Predictions of a model fitted to DFT for known or invented materials:

Nd$_2$Lu$_4$O$_9$ (space group C2); ML-r2SCAN (remark: without LO-TO splitting); highest Γ-point phonon frequency 615 1/cm
Na$_3$Cr$_3$TiO$_8$ (space group R$\bar{3}$m); ML-r2SCAN+U; ε(0) 11.8
Cu on Ge(001); ML-r2SCAN; energy per unit interface area 1.04 J/m²
ordered In$_{0.5}$Al$_{0.5}$N (space group I$\bar{4}$2d), Al–In antisite pair, charge: 0; ML-r2SCAN; formation energy of a pair of neighbouring anti-site defects 0.76 eV
amorphous Ga$_{24}$Si$_{47}$Se$_{29}$ (at.%); ML-r2SCAN (remark: a learned potential made the glass); ε$_s$ 13.6
SrBiCoO$_4$ (space group I4mm); ML-r2SCAN+U; bulk modulus K 133 GPa
Mg2CuP2O7 (space group C2/c); ML-r2SCAN (remark: without LO-TO splitting); highest Γ-point phonon frequency 1152 1/cm
trirutile ZnSb$_2$O$_6$(100) with an orthorhombic RuB$_2$(110) overlayer; ML-r2SCAN+rVV10 with HSE06 band edges (remark: this method failed a lab check); n-type Schottky barrier -0.35 eV